Within ML-r2SCAN, ZrO2 covered by crystalline CrSr (remark: a learned potential made the glass) is found to have a work per unit area to separate the interface without relaxation of 3.29 J m⁻². SiO2 covered by Tc3Pt was studied in ML-r2SCAN (remark: a learned potential made the glass), where its work per unit area to separate the interface without relaxation equals 1.00 J m⁻². Within ML-r2SCAN, HfO2 covered by Os3Ni (remark: a learned potential made the glass) is found to have a work per unit area to separate the interface without relaxation of 2.16 J m⁻². Zn3Ta on amorphous ZrO2 was studied in ML-r2SCAN (remark: a learned potential made the glass), where its work per unit area to separate the interface without relaxation equals 1.19 J m⁻². ZrO2 covered by Si3Y was studied in ML-r2SCAN (remark: a learned potential made the glass), where its work per unit area to separate the interface without relaxation equals 2.06 J m⁻². HfO2 covered by PbCo, interfacial oxygen 2 nm⁻² was studied in ML-r2SCAN (remark: a learned potential made the glass), where its work per unit area to separate the interface without relaxation equals 1.04 J m⁻². SiO2 covered by LuIn was studied in ML-r2SCAN (remark: a learned potential made the glass), where its work per unit area to separate the interface without relaxation equals 1.67 J m⁻². Within ML-r2SCAN, Al2O3 covered by crystalline NbYN2 (remark: a learned potential made the glass) is found to have a work per unit area to separate the interface without relaxation of 1.94 J m⁻².